Properties predicted by machine learning for possibly hypothetical materials (not calculations):

compound; space group; case; theory; result
V4Si(111) surface; P2_13, No. 198; -; ML-RPBE; ΔE_H (RPBE) -0.99 eV
Nb4Sr3O9(11-2) surface; C2/m, No. 12; -; ML-RPBE; ΔE_H (RPBE) -0.55 eV
TmOs2SiN; Cmcm; (112) surface; ML-DFT (r2SCAN); ΔE_O* (r2SCAN) -1.16 eV
NaGaSe2O6(100) surface; Pnma, No. 62; -; an ML model of the study of adsorption in HSE06+D4 (starting from r²SCAN's structures); ΔE_F* (HSE06+D4) 1.79 eV
AlMg3Ge2(100) surface; Cmmm, No. 65; -; ML-RPBE; ΔE_S (RPBE) -1.53 eV
UMnCoO6(11-22) surface; P312, No. 149; -; an ML model of the study of adsorption in HSE06 (starting from r²SCAN's structures); OH adsorption energy (HSE06) 0.81 eV
RuFeMn2N4(001) surface; P1, No. 1; -; ML-DFT (r2SCAN); NH3 adsorption energy using the regularized-restored SCAN (r²SCAN) functional -1.01 eV
Mn2Co2Cr2SnGe; P-4m2; (112) surface; ML-DFT (r2SCAN); ΔE_C* (r2SCAN) 1.70 eV
PdSc4CsO2Te2(001) surface; P4/mmm, No. 123; -; ML-RPBE; RPBE adsorption energy of OH -0.19 eV
TaHfSe4(101) surface; C2/m, No. 12; -; ML-RPBE; ΔE_H (RPBE) 0.49 eV
Ga2CdSiP4(001) surface; C2/m, No. 12; -; an ML model of the study of adsorption in HSE06 (starting from r²SCAN's structures); oxygen adsorption energy calculated with the HSE06 hybrid functional 0.73 eV
Pt2Sr2Ge(20-1) surface; C2/c, No. 15; -; ML-RPBE; ΔE_H (RPBE) -0.38 eV
In2Ni9Y(0001) surface; R-3m, No. 166; -; an ML model of the study of adsorption in HSE06 (starting from r²SCAN's structures); hydrogen adsorption energy calculated with the HSE06 hybrid functional -0.84 eV
CuPt2B(210) surface; Pnma, No. 62; -; ML-DFT (r2SCAN); H2O adsorption energy using the regularized-restored SCAN (r²SCAN) functional -0.77 eV
SnIr2Mg(111) surface; Pmma, No. 51; -; an ML model of the study of adsorption in HSE06 (starting from r²SCAN's structures); CO adsorption energy (HSE06) -2.34 eV
GaZr6MgSe12(0001) surface; P3m1, No. 156; -; ML-RPBE; ΔE_S (RPBE) -0.12 eV